Estimates, from a fitted model

# ML-estimated band-gap energy [electron volts]; ML-estimated high-frequency dielectric constant; ML-estimated highest optical phonon frequency [cm⁻¹]; ML-estimated formation enthalpy [eV/atom]; ML-estimated bulk modulus B [GPa]
NaAgSe = 1.2, 6.6, 180, -0.68, 41
BaGd₂Se₄ (space group P2₁/c, monoclinic) = 2.2, 6.7, 200, -2.20, 54
V₂Y₄O₁₁ = 3.0, 4.05, 890, -3.42, 120
KCdCClO3 = 4.9, 2.70, 1400, -1.73, 50
Lu₀.₆Nd₀.₄VO₄ = 3.6, 3.97, 900, -3.14, 130
Yb₂TcP₂Se₂O₁₄ = 2.7, 3.30, 1200, -2.24, 50
Ba₂Zn₀.₉Pd₀.₁S₃ (space group Pnma, orthorhombic) = 2.4, 5.1, 340, -1.91, 47
BaZr₀.₅₆Fe₀.₄₄O₃ = 1.9, 5.1, 710, -3.06, 150
CsFe2As3O10 = 2.8, 3.02, 960, -1.63, 55
HoAgTe₂ = 1.2, 9.3, 160, -1.02, 45
Cd₃(SbS₄)₂ = 2.1, 6.7, 380, -0.45, 31
Sn₀.₀₇Ge₀.₉₃Se = 1.1, 15.1, 230, -0.28, 34
Ca₂GaBiS₅ = 2.2, 6.2, 380, -1.40, 52
Al₃Na₉Ni₂P₈Sr = 1.1, 7.2, 450, -0.65, 41
Cs₄GeAs₄Se₁₂ = 1.6, 5.7, 320, -0.62, 14
Nb₀.₇₅Cs₀.₂₅Se₂ = 0.77, 8.8, 310, -0.93, 28
Tl₀.₂Rb₁.₈TiSe₄ = 1.4, 5.3, 380, -1.16, 18
Sc₂Nb₃Nd₁₀BiO₂₇ = 3.4, 4.73, 790, -3.46, 130
KGd₂CuTe₄ = 1.1, 8.1, 170, -1.33, 35
Cs₂.₃Li₀.₇Sb = 1.2, 6.1, 330, -0.57, 13
Cu₀.₆₄₅Ga₀.₆₁₅Ge₀.₃₆₁Si₀.₀₁₉S₂ (space group I4̄2d, tetragonal) = 2.4, 6.4, 440, -0.66, 66
LaFe₀.₉Ni₀.₁AsO₀.₈₅ = 0.28, 12.3, 450, -1.91, 90
In₀.₂₅Ga₀.₇₅S = 2.3, 6.9, 380, -0.88, 36
NdSe₃B = 2.0, 7.1, 710, -1.22, 54